Approximate values: calculated results with some random noise added.

Going by approximate r²SCAN, the segregation energy E_seg from the Si0.5Ge0.5 interior for an interstitial Li atom at the Si0.5Ge0.5-on-Si(001) interface (0.84×10¹⁴ atoms/cm²) (remark: the alloy is an ordered stand-in) should be about 0.00 eV.
For substitutional C on the As site at the AlAs/GaAs(001) interface (1.56×10¹⁴ atoms/cm²), the segregation energy E_seg from the GaAs interior at the approximate HSE06 level of theory is about -0.51 eV.
The approximate HSE06 functional places the segregation energy E_seg from the GaSb interior for substitutional Mn on the Ga site at the InAs/GaSb(001) interface (1.33×10¹⁴ atoms/cm²) at about 0.03 eV.
What does approximate r²SCAN give for the segregation energy E_seg from the Si0.5Ge0.5 interior of substitutional Ga on Ge or Si sites at the Si0.5Ge0.5/Si(001) interface (0.84×10¹⁴ atoms/cm²) (remark: the alloy is an ordered stand-in)? about 0.1 eV.
The approximate r²SCAN prediction for the segregation energy E_seg from the Al0.25Ga0.75As interior of substitutional Te on the As site at the Al0.25Ga0.75As/GaAs(001) interface (1.56×10¹⁴ atoms/cm²) is about 0.0 eV.
For substitutional Tl on Ge or Si sites at the Si0.75Ge0.25/Si(001) interface (0.84×10¹⁴ atoms/cm²) (remark: the alloy is an ordered stand-in), the E(impurity at interface) − E(impurity in bulk Si) at the approximate r²SCAN level of theory is about -0.06 eV.
The approximate HSE06 E(impurity at interface) − E(impurity in bulk Ge) for interstitial fluorine at the interface of germanium grown on (001)-oriented silicon (1.69×10¹⁴ atoms/cm²) is -0.1 eV.
Density functional theory with approximate HSE06 puts the segregation energy E_seg from the Si0.5Ge0.5 interior for an interstitial H atom at the Si0.5Ge0.5-on-Si(001) interface (1.69×10¹⁴ atoms/cm²) (remark: the alloy is an ordered stand-in) at about 0.0 eV.
The predicted E(impurity at interface) − E(impurity in bulk Ge) for the Ge/Si0.25Ge0.75(001) heterojunction with an interfacial Ge or Si atom replaced by Tl (1.59×10¹⁴ atoms/cm²) (remark: the alloy is an ordered stand-in), using approximate r²SCAN, is 0.13 eV.
At the approximate r²SCAN level, the segregation energy E_seg from the In0.5Ga0.5P interior for substitutional As on the P site at the In0.5Al0.5P/In0.5Ga0.5P(001) interface (0.78×10¹⁴ atoms/cm²) is about 0.03 eV.
According to approximate HSE06, the E(impurity at interface) − E(impurity in bulk Ge) for Sn in place of Ge at the interface of GaAs on Ge(110) (1.46×10¹⁴ per cm²) equals -0.1 eV.
At the approximate r²SCAN level, the segregation energy E_seg from the InP interior for F as an interstitial at the interface of In0.5Ga0.5As on InP(001) (0.72×10¹⁴ per cm²) is about -0.18 eV.
Modelling substitutional Bi on Ge or Si sites at the Si0.5Ge0.5/Si(001) interface (1.69×10¹⁴ atoms/cm²) (remark: the alloy is an ordered stand-in) with approximate r²SCAN, one finds that the E(impurity at interface) − E(impurity in bulk Si) is -0.07 eV.
The approximate r²SCAN functional places the E(impurity at interface) − E(impurity in bulk Ge) for substitutional Al on Ge or Si sites at the Ge/Si(001) interface (0.84×10¹⁴ atoms/cm²) at 0.1 eV.
[approximate r²SCAN] The segregation energy E_seg from the Si0.5Ge0.5 interior for N in place of Ge or Si at the interface of Si0.5Ge0.5 on Si(001) (1.69×10¹⁴ per cm²) (remark: another sort of site lies lower; the alloy is an ordered stand-in) is about -0.30 eV.
Within the approximate r²SCAN approximation, the segregation energy E_seg from the In0.5Ga0.5P interior for Sc in place of Ga or In at the interface of In0.5Ga0.5P on GaAs(001) (1.56×10¹⁴ per cm²) takes the value about 0.1 eV.
The approximate HSE06 number for the E(impurity at interface) − E(impurity in bulk Si) of substitutional Sb on Ge or Si sites at the Si0.5Ge0.5/Si(110) interface (1.19×10¹⁴ atoms/cm²) (remark: the alloy is an ordered stand-in) is 0.0 eV.
